Learned estimates of DFT results for known or invented materials (not simulated directly).

Compound  Symmetry  Case  Method  Surface energy [J/m²]
ZnSc  Pm-3m, no. 221  (221) facet  ML-r2SCAN meta-GGA  1.60
Ca2BC  C2/m  (40-3) surface  ML-r2SCAN+rVV10  0.71